Surrogate-model predictions

{"compound": "tetragonal CaMoO4(001)/cubic Cs2SnCl6(100) interface", "method": "surrogate r2SCAN+rVV10", "W_sep [J/m2]": 0.23}
{"compound": "tetragonal MnPd(101)/hexagonal Mg(0001) interface", "method": "surrogate r2SCAN+rVV10", "W_sep [J/m2]": 2.47}